Surrogate-model predictions.

Bi₂Se₃ monolayer/Co(10-10) / ML-r²SCAN+rVV10 with HSE06 band edges (remark: this method failed a lab check) / electron barrier height -0.58 eV
monolayer GaTe on TaSe2 / ML-r²SCAN+rVV10 with HSE06 band edges (remark: this method failed a lab check) / electron barrier height 1.66 eV
α-In₂Se₃ monolayer (tetrahedral In down)/V(110) / ML-r²SCAN+rVV10 with HSE06 band edges (remark: this method failed a lab check) / electron barrier height 0.55 eV
WSSe monolayer (S side down)/Al(110) / ML-r²SCAN+rVV10 with HSE06 band edges (remark: this method failed a lab check) / electron barrier height 0.31 eV